# Surrogate-model predictions for materials that may not exist (not simulated directly)

With ML-r²SCAN, we obtain for HfCu3AgAu3 in #1 a R at λ = 633 nm of 56.7 %.